Surrogate-model predictions

formula & method & remark & result \\
\hline
Al$_{3}$Sc(111)/Si-terminated CoSi(111) (FeSi type) stack & ML-estimated r²SCAN+rVV10 & this method has passed no lab check, and failed one on pairs that react & work of interfacial separation per unit area 3.3 J m⁻² \\
orthorhombic Zr$_{3}$AlN(001)/bcc Na(111) interface & ML-estimated r²SCAN+rVV10 & - & interface separation energy 1.1 J m⁻² \\
hexagonal Be(10-11)/monoclinic NdS$_{2}$(100) interface & ML-estimated r²SCAN+rVV10 & this method failed a lab check: work of separation & interface separation energy 1.4 J m⁻² \\
hexagonal CaIn$_{2}$P$_{2}$(0001)/cubic Rb$_{2}$Te(111) interface & ML-estimated r²SCAN+rVV10 & - & interface separation energy 0.6 J m⁻² \\
orthorhombic CoB(001)/rhombohedral ZrCl$_{2}$(0001) interface & ML-estimated r²SCAN+rVV10 & this method failed a lab check: work of separation & interface separation energy 0.4 J m⁻² \\
tetragonal Hf$_{5}$Te$_{4}$(110)/trigonal CaZn$_{2}$P$_{2}$(10-11) interface & ML-estimated r²SCAN+rVV10 & this method failed a lab check: work of separation & interface separation energy 0.9 J m⁻² \\
fcc Pb(100)/SiO$_{2}$(100) [P4$_{1}$2$_{1}$2] interface & ML-estimated r²SCAN+rVV10 & this method failed a lab check: work of separation & interface separation energy 1.4 J m⁻² \\
Fd-3m PrPt2(100) on Pm-3m TiTc(111) & ML-estimated r²SCAN+rVV10 & - & interface separation energy 4 J m⁻² \\
Ca(001) on YB2(10−11) (aluminium diboride structure) & ML-estimated r²SCAN+rVV10 & this method has passed no lab check, and failed one on pairs that react & work of interfacial separation per unit area 1.7 J m⁻² \\
fcc Ni(100)/cubic Fe$_{4}$N(100) interface & ML-estimated r²SCAN+rVV10 & - & interface separation energy 5 J m⁻² \\
Rh(001)/Nb-terminated Nb$_{2}$AlC(0001) (211 MAX type) stack & ML-estimated r²SCAN+rVV10 & this method has passed no lab check, and failed one on pairs that react & work of interfacial separation per unit area 6.5 J m⁻² \\
B2 HoRh(110)/cubic Ca(111) interface & ML-estimated r²SCAN+rVV10 & - & interface separation energy 1.7 J m⁻² \\
monoclinic Nb$_{2}$O$_{5}$(111)/tetragonal Sr$_{2}$ZnN$_{2}$(110) interface & ML-estimated r²SCAN+rVV10 & - & interface separation energy 1.8 J m⁻² \\
tetragonal AlInP$_{2}$(112) [zincblende (110)]/scheelite-type SrZnF$_{4}$(001) interface & ML-estimated r²SCAN+rVV10 & - & interface separation energy 0.9 J m⁻² \\
bcc Cr(111)/rhombohedral KLaO$_{2}$(0001) interface & ML-estimated r²SCAN+rVV10 & this method failed a lab check: work of separation & interface separation energy 0.4 J m⁻² \\
Im-3m Li(110) on Pnma Ru2Si(100) & ML-estimated r²SCAN+rVV10 & - & interface separation energy 2.8 J m⁻² \\
hexagonal NbB$_{2}$(10-11)/chalcopyrite ZnSnSb$_{2}$(110) interface & ML-estimated r²SCAN+rVV10 & this method failed a lab check: work of separation & interface separation energy 1.3 J m⁻² \\
P4/mbm Mo3B2(110) on P-6m2 MoP(10-11) & ML-estimated r²SCAN+rVV10 & - & interface separation energy 5.3 J m⁻² \\
hexagonal HfB$_{2}$(10-11)/orthorhombic VB(010) interface & ML-estimated r²SCAN+rVV10 & - & interface separation energy 5.3 J m⁻² \\
I41/amd YSi2(103) on Pm-3m TiTc(100) & ML-estimated r²SCAN+rVV10 & - & interface separation energy 4.4 J m⁻² \\
foordite SnNb$_{2}$O$_{6}$(100)/ferroelectric orthorhombic HfO$_{2}$(210) interface & ML-estimated r²SCAN+rVV10 & - & interface separation energy 0.8 J m⁻² \\
cubic MgAl$_{2}$O$_{4}$(100)/tetragonal BaSrTi$_{2}$O$_{6}$(110) [perovskite (100)] interface & ML-estimated r²SCAN+rVV10 & - & interface separation energy 2.2 J m⁻² \\
P-3m1 CaMg2As2(0001) on I4/m CsAgO(110) & ML-estimated r²SCAN+rVV10 & - & interface separation energy 0.8 J m⁻² \\
P6/mmm MgB2(10-10) on F-43m BeS(111)B & ML-estimated r²SCAN+rVV10 & this method failed a lab check: work of separation & interface separation energy 2.4 J m⁻² \\
cubic Fe(110)/cubic Ca(111) interface & ML-estimated r²SCAN+rVV10 & - & interface separation energy 2.6 J m⁻² \\
tetragonal Hf$_{5}$Te$_{4}$(110)/cubic ZrRu(100) interface & ML-estimated r²SCAN+rVV10 & - & interface separation energy 2.8 J m⁻² \\
cubic LaPb$_{3}$(100)/cubic RhSi(110) interface & ML-estimated r²SCAN+rVV10 & - & interface separation energy 2.1 J m⁻² \\
tetragonal WO$_{3}$(001)/rock-salt LiH(100) interface & ML-estimated r²SCAN+rVV10 & - & interface separation energy 0.7 J m⁻² \\
hexagonal VP(10-10)/half-Heusler YNiSb(100) interface & ML-estimated r²SCAN+rVV10 & this method failed a lab check: work of separation & interface separation energy 2.4 J m⁻² \\
La(111)/GaPO$_{4}$(01−12) (berlinite type) stack & ML-estimated r²SCAN+rVV10 & this method failed a lab check: a work of adhesion's change between two substrates & work of interfacial separation per unit area 2.5 J m⁻² \\
tetragonal Zr$_{3}$Te(110)/cubic GaN(110) interface & ML-estimated r²SCAN+rVV10 & this method failed a lab check: work of separation & interface separation energy 3.5 J m⁻² \\
rutile RuO$_{2}$(110)/orthorhombic Y$_{4}$C$_{5}$(110) interface & ML-estimated r²SCAN+rVV10 & - & interface separation energy 3.2 J m⁻² \\